Estimated by a model fitted to DFT

ML-estimated HSE06 predicts that Ag on the Si site next to In on the Si site in silicon has a fixed-charge binding energy (q = +1) of 1.41 eV.
ML-estimated HSE06 gives the first-neighbour pair formed by the S_F substitutional defect and P on the Ca sublattice in fluorite CaF2 a binding energy (positive if they attract) (P_Ca(+3) + S_F(+1) → P_Ca–S_F(+4)) of 0.9 eV.